Calculated results with some random noise added

Within approximate HSE06, Nb on Hf's site next to a vacancy of O in monoclinic HfO2 (P21/c) is found to have a binding energy (positive if they attract) (between neutral defects) of 0.45 eV.
Within approximate HSE06, a complex of aluminum replacing a silicon atom and an Al_Si substitution in β-Si3N4 is found to have a binding energy (Fermi level at the conduction band's bottom) of -0.43 eV.
The Cu_i defect as a nearest neighbour of a single S atom replacing O in α-quartz SiO2 was studied in approximate HSE06, where its binding energy, neutral complex from neutral partners equals 0.58 eV.
Within approximate r2SCAN, the -2 state of C on the O site paired with a O vacancy in HfSiO4 (I41/amd) (zircon-type) (remark: At the highest saddle the closed shell isn't the lowest electronic state) is found to have a migration enthalpy (along [0 1 0]) of 4.09 eV.
N occupying one O site as a nearest neighbour of Ti at a site normally held by Hf in Hf0.5Zr0.5O2 in hafnia's polar orthorhombic form, with Hf and Zr in alternate (001) planes was studied in approximate HSE06, where its energy released by the reaction N_O(-1) + Ti_Hf(-2) → N_O–Ti_Hf(-3) equals -0.87 eV.
Within approximate HSE06, Be at a Ga site paired with substitutional Te on the As sublattice in zinc-blende GaAs (F-43m) is found to have an energy lowering upon pairing, Be_Ga(-1) + Te_As(+1) → Be_Ga–Te_As(0) of 0.79 eV.
An extra O atom between lattice sites paired with a single Zr atom replacing Y at nearest-neighbour distance in cubic Y2O3 was studied in approximate HSE06, where its +2/+1 ionization level above the VBM equals 0.31 eV.
La atom at an interstitial site with charge +3 in WSe2 (bulk 2H) was studied in approximate HSE06 (remark: r2SCAN's barrier changed by -0.38 eV from the smaller supercell to the larger, so it may not be converged in the cell's size), where its migration barrier (within the (0 0 1) plane) equals 2.3 eV.